ML-DFT (r2SCAN) gives glassy (Mg0.79Sr0.21)O (remark: a learned potential made the glass) a formation energy per atom of -2.7 eV per atom.
ML-r2SCAN+D3 gives glassy selenium-sulfur (41 at.% Se and 59 at.% S) (remark: a learned potential made the glass) a formation energy per atom of 0.1 eV per atom.
ML-DFT (r2SCAN) gives amorphous S96Al4 oxide (remark: a learned potential made the glass) a formation energy per atom of -2.0 eV per atom.
ML-r2SCAN+D3 predicts that amorphous Ge21Si13Ga5Te37S24 (remark: a learned potential made the glass) has a formation energy per atom of -0.2 eV per atom.
ML-DFT (r2SCAN) predicts that glassy Ti17.8Ge11La5.5O65.8 (remark: a learned potential made the glass) has a formation energy per atom of -2.8 eV per atom.
ML-r2SCAN+D3 gives glassy arsenic-antimony-tellurium (15 at.% As, 23 at.% Sb and 62 at.% Te) (remark: a learned potential made the glass) a formation energy per atom of 0.1 eV per atom.
ML-DFT (r2SCAN) predicts that glassy Si21.3Al10.5Y7O45.9N15.3 (remark: a learned potential made the glass) has a formation energy per atom of -2.6 eV per atom.
ML-r2SCAN+D3 predicts that glassy indium-germanium-selenium (11 at.% In, 24 at.% Ge and 65 at.% Se) (remark: a learned potential made the glass) has a formation energy per atom of -0.3 eV per atom.
ML-r2SCAN+D3 gives amorphous Sb16Si9S69Te6 (remark: a learned potential made the glass) a formation energy per atom of -0.2 eV per atom.
ML-DFT (r2SCAN) predicts that glassy Si13.9La13.9Al6.9Ta1.8O63.5 (remark: a learned potential made the glass) has a formation energy per atom of -3.3 eV per atom.
ML-r2SCAN+D3 predicts that amorphous Si17Te83 (remark: a learned potential made the glass) has a formation energy per atom of 0.1 eV per atom.
ML-DFT (r2SCAN) predicts that glassy Si18.8Ta9.4Mg5.4O66.4 (remark: a learned potential made the glass) has a formation energy per atom of -2.9 eV per atom.
ML-r2SCAN+D3 gives glassy arsenic-selenium (28 at.% As and 72 at.% Se) (remark: a learned potential made the glass) a formation energy per atom of 0.0 eV per atom.
ML-r2SCAN+D3 predicts that glassy germanium-arsenic-antimony-tellurium-selenium (9 at.% Ge, 10 at.% As, 15 at.% Sb, 56 at.% Te and 10 at.% Se) (remark: a learned potential made the glass) has a formation energy per atom of 0.0 eV per atom.
ML-r2SCAN+D3 gives glassy germanium-antimony-tellurium-selenium (9 at.% Ge, 24 at.% Sb, 28 at.% Te and 39 at.% Se) (remark: a learned potential made the glass) a formation energy per atom of -0.1 eV per atom.
ML-DFT (r2SCAN) predicts that glassy La23.5Si16.3O45.2N15.1 (remark: a learned potential made the glass) has a formation energy per atom of -2.9 eV per atom.
ML-r2SCAN+D3 gives glassy germanium-silicon-arsenic-tellurium-selenium (27 at.% Ge, 17 at.% Si, 11 at.% As, 34 at.% Te and 11 at.% Se) (remark: a learned potential made the glass) a formation energy per atom of 0.0 eV per atom.
ML-DFT (r2SCAN) predicts that amorphous Si76Ta24 oxide (remark: a learned potential made the glass) has a formation energy per atom of -2.9 eV per atom.
ML-r2SCAN+D3 predicts that amorphous As15Si4S81 (remark: a learned potential made the glass) has a formation energy per atom of -0.1 eV per atom.
ML-r2SCAN+D3 gives glassy germanium-silicon-arsenic-tellurium (57 at.% Ge, 16 at.% Si, 11 at.% As and 16 at.% Te) (remark: a learned potential made the glass) a formation energy per atom of 0.0 eV per atom.
ML-DFT (r2SCAN) gives amorphous La66Ta21S13 oxide (remark: a learned potential made the glass) a formation energy per atom of -3.4 eV per atom.
ML-DFT (r2SCAN) predicts that glassy Si22.6Mg10.3Ta5.4O47.5N14.2 (remark: a learned potential made the glass) has a formation energy per atom of -2.4 eV per atom.
ML-r2SCAN+D3 predicts that glassy germanium-antimony-tellurium-selenium (15 at.% Ge, 15 at.% Sb, 25 at.% Te and 45 at.% Se) (remark: a learned potential made the glass) has a formation energy per atom of -0.1 eV per atom.
ML-DFT (r2SCAN) gives glassy Si28.3Ta4.8Al3.7O41.8N21.5 (remark: a learned potential made the glass) a formation energy per atom of -2.2 eV per atom.
ML-DFT (r2SCAN) predicts that glassy Ge28.5Ti8.5O40.9N22 (remark: a learned potential made the glass) has a formation energy per atom of -1.7 eV per atom.
ML-DFT (r2SCAN) predicts that amorphous Si81La12Y7 oxynitride with 9% N (remark: a learned potential made the glass) has a formation energy per atom of -2.9 eV per atom.
ML-DFT (r2SCAN) predicts that amorphous Mg50Si40Ta10 oxynitride with 28% N (remark: a learned potential made the glass) has a formation energy per atom of -2.4 eV per atom.
ML-DFT (r2SCAN) gives amorphous As93Al7 oxide (remark: a learned potential made the glass) a formation energy per atom of -1.9 eV per atom.
ML-r2SCAN+D3 predicts that glassy gallium-antimony-sulfur (13 at.% Ga, 18 at.% Sb and 69 at.% S) (remark: a learned potential made the glass) has a formation energy per atom of -0.3 eV per atom.
ML-DFT (r2SCAN) predicts that glassy Si33.2Mg2.1O56.9N7.8 (remark: a learned potential made the glass) has a formation energy per atom of -2.6 eV per atom.
ML-r2SCAN+D3 gives glassy Ge4Te5Se (remark: a learned potential made the glass) a formation energy per atom of 0.0 eV per atom.
ML-DFT (r2SCAN) gives Y₀.₃₈Al₀.₃₁Si₀.₃₁O₁.₆₆ glass (remark: a learned potential made the glass) a formation energy per atom of -3.3 eV per atom.